Formula & Symmetry & Method & Permittivity at 633 nm (ε1) \\
\hline
Mg2Zr9Cu3PdRh3 & R3m & ML-r²SCAN & -2 \\
Ba3InAlSn2 & Imm2 & ML-r²SCAN & 9 \\
PdPtCuMg & I-4m2 & ML-r²SCAN & -8 \\
NaSrZn2As4 & Amm2 & ML-r²SCAN & 4 \\